Machine-learning estimates, not calculations

When a CuAl2(110) (I4/mcm)/Ag(100) (Fm-3m) junction is calculated with ML-estimated r2SCAN+rVV10, the work of separation per unit area is 2.1 J/m².